Machine-learning estimates, not calculations

Q: What does ML-estimated HSE06 hybrid DFT give for Te on O's site next to Ti on Hf's site in monoclinic HfO2 [P21/c] (remark: shallow levels aren't counted)?
A: The transition level (4+/2+) above E_v is 1.47 eV.

Q: What does ML-HSE06 hybrid DFT give for the (In_i + Ge_Zn) complex in indium gallium zinc oxide (InGaZnO4) [P2/m, No. 10] (alloy with ordered site occupancy) (remark: shallow levels aren't counted)?
A: The triple donor level (3+/2+) above E_v is 2.65 eV.

Task: estimate the ML-predicted HSE06 hybrid DFT result for the (W_La + Sr_La) complex in A-type La2O3 (remark: shallow levels aren't counted).
Answer: triple acceptor level (2-/3-) above E_v 4.8 eV

Q: What does ML-HSE06 hybrid DFT give for P on Mg's site next to Te on O's site in MgO [Fm-3m] (remark: shallow levels aren't counted)?
A: The double acceptor level (-/2-) above E_v is 6.24 eV.